compound  functional  result
CdS1−xTex (x = 0.1875)/CdxMg1−xSe (x = 0.625) heterostructure (substrate: InP(110))  ML-HSE06 with spin–orbit coupling  predicted Eg(Cd0.625Mg0.375Se) 2.03 eV
In0.625Al0.375As0.625Sb0.375/Al0.25Ga0.75P on GaSb(001)  ML-HSE06 with spin–orbit coupling  predicted Eg(Al0.25Ga0.75P) 0.443 eV
In0.8125Al0.1875As0.375P0.625/In0.3125Al0.625Ga0.0625As0.5Sb0.5 heterostructure (substrate: In0.625Al0.375As(001))  ML-HSE06 with spin–orbit coupling  predicted Eg(In0.3125Al0.625Ga0.0625As0.5Sb0.5) 1.35 eV
In0.9375Al0.0625As0.9375Sb0.0625/InxGa1−xAs (x = 0.75) heterostructure (substrate: InP(110))  ML-HSE06 with spin–orbit coupling  predicted Eg(In0.75Ga0.25As) 0.464 eV
InP/ZnxCd1−xSe (x = 0.625) heterostructure (substrate: ZnSe(001))  ML-HSE06 with spin–orbit coupling  predicted Eg(Zn0.625Cd0.375Se) 1.84 eV
In0.25Ga0.75As0.1875Sb0.8125/In0.1875Ga0.8125As0.0625Sb0.9375 heterostructure (substrate: In0.25Al0.75Sb(001))  ML-HSE06 with spin–orbit coupling  predicted Eg(In0.1875Ga0.8125As0.0625Sb0.9375) 0.243 eV
Al0.125Ga0.875As0.375P0.625/GaAs heterostructure (substrate: Ge(110))  ML-HSE06 with spin–orbit coupling  predicted Eg(GaAs) 1.31 eV
GaAs1−xSbx (x = 0.9375)/InxAl1−xP (x = 0.875) heterostructure (substrate: GaAs(001))  ML-HSE06 with spin–orbit coupling  predicted Eg(In0.875Al0.125P) 1.70 eV
AlxGa1−xP (x = 0.9375)/InxGa1−xP (x = 0.25) heterostructure (substrate: GaP(001))  ML-HSE06 with spin–orbit coupling  predicted Eg(In0.25Ga0.75P) 1.98 eV
AlxGa1−xAs (x = 0.1875)/In0.4375Al0.5625As0.5P0.5 heterostructure (substrate: AlAs0.875P0.125(001))  ML-HSE06 with spin–orbit coupling  predicted Eg(In0.4375Al0.5625As0.5P0.5) 1.92 eV
Si1−xGex (x = 0.4375)/Si1−xSnx (x = 0.0625) heterostructure (substrate: Ge0.9Sn0.1(001))  ML-HSE06 with spin–orbit coupling  predicted Eg(Si0.9375Sn0.0625) 0.358 eV
In0.4375Al0.5625As0.375Sb0.625/GaAs1−xSbx (x = 0.6875) heterostructure (substrate: InP(001))  ML-HSE06 with spin–orbit coupling  predicted Eg(GaAs0.3125Sb0.6875) 0.636 eV
GaAs/In0.1875Al0.75Ga0.0625P heterostructure (substrate: InAs(001))  ML-HSE06 with spin–orbit coupling  predicted Eg(In0.1875Al0.75Ga0.0625P) 0.95 eV
AlxGa1−xAs (x = 0.8125)/AlAs heterostructure (substrate: Zn0.875Cd0.125Se(001))  ML-HSE06 with spin–orbit coupling  predicted Eg(AlAs) 1.96 eV
InxAl1−xP (x = 0.5)/InAs1−xPx (x = 0.875) heterostructure (substrate: GaAs(001))  ML-HSE06 with spin–orbit coupling  predicted Eg(InAs0.125P0.875) 1.27 eV
Si1−xGex (x = 0.875)/Si1−xGex (x = 0.78125) heterostructure (substrate: GaAs(001))  ML-HSE06 with spin–orbit coupling  predicted Eg(Si0.21875Ge0.78125) 0.88 eV
GaAs/In0.0625Al0.3125Ga0.625As heterostructure (substrate: In0.125Ga0.875As(001))  ML-HSE06 with spin–orbit coupling  predicted Eg(In0.0625Al0.3125Ga0.625As) 1.55 eV
In0.8125Al0.125Ga0.0625As/Al0.75Ga0.25As0.1875Sb0.8125 heterostructure (substrate: InAs0.5625P0.4375(001))  ML-HSE06 with spin–orbit coupling  predicted Eg(Al0.75Ga0.25As0.1875Sb0.8125) 1.37 eV
In0.375Ga0.625As0.875Sb0.125/Cd0.375Mg0.625Se on InP(001)  ML-HSE06 with spin–orbit coupling  predicted Eg(Cd0.375Mg0.625Se) 2.55 eV
Al0.0625Ga0.9375As0.4375P0.5625/AlxGa1−xAs (x = 0.1875) heterostructure (substrate: InP(001))  ML-HSE06 with spin–orbit coupling  predicted Eg(Al0.1875Ga0.8125As) 0.92 eV
In0.1875Al0.5625Ga0.25As0.9375Sb0.0625/AlAs1−xPx (x = 0.4375) heterostructure (substrate: GaAs(110))  ML-HSE06 with spin–orbit coupling  predicted Eg(AlAs0.5625P0.4375) 2.01 eV
AlAs1−xPx (x = 0.1875)/Si1−xGex (x = 0.0625) heterostructure (substrate: Ge(110))  ML-HSE06 with spin–orbit coupling  predicted Eg(Si0.9375Ge0.0625) 0.88 eV
GaAs1−xPx (x = 0.25)/InAs1−xPx (x = 0.6875) heterostructure (substrate: InP(001))  ML-HSE06 with spin–orbit coupling  predicted Eg(InAs0.3125P0.6875) 1.01 eV
InxGa1−xN (x = 0.25)/AlxGa1−xN (x = 0.625) heterostructure (substrate: ZnO(0001))  ML-HSE06 with spin–orbit coupling  predicted Eg(Al0.625Ga0.375N) 4.01 eV
Ge/Si0.28125Ge0.71875 on GaAs(001)  ML-HSE06 with spin–orbit coupling  predicted Eg(Si0.28125Ge0.71875) 0.90 eV
AlxGa1−xAs (x = 0.3125)/AlAs heterostructure (substrate: InP(110))  ML-HSE06 with spin–orbit coupling  predicted Eg(AlAs) 1.76 eV
GaSb/In0.3125Al0.3125Ga0.375Sb heterostructure (substrate: GaSb(001))  ML-HSE06 with spin–orbit coupling  predicted Eg(In0.3125Al0.3125Ga0.375Sb) 0.82 eV
MgS1−xTex (x = 0.6875)/HgxCd1−xSe (x = 0.25) heterostructure (substrate: CdTe(001))  ML-HSE06 with spin–orbit coupling  predicted Eg(Hg0.25Cd0.75Se) 0.546 eV
InAs1−xPx (x = 0.6875)/Zn0.125Mg0.875S0.25Se0.75 heterostructure (substrate: Hg0.4375Cd0.5625S(001))  ML-HSE06 with spin–orbit coupling  predicted Eg(Zn0.125Mg0.875S0.25Se0.75) 3.39 eV
Zn0.125Cd0.1875Mg0.6875Te/MgTe heterostructure (substrate: CdTe(001))  ML-HSE06 with spin–orbit coupling  predicted Eg(MgTe) 2.96 eV
In0.375Al0.625As0.6875P0.3125/In0.5Al0.3125Ga0.1875P heterostructure (substrate: GaAs(001))  ML-HSE06 with spin–orbit coupling  predicted Eg(In0.5Al0.3125Ga0.1875P) 2.20 eV
MgS1−xSex (x = 0.5)/AlAs heterostructure (substrate: GaAs(001))  ML-HSE06 with spin–orbit coupling  predicted Eg(AlAs) 1.99 eV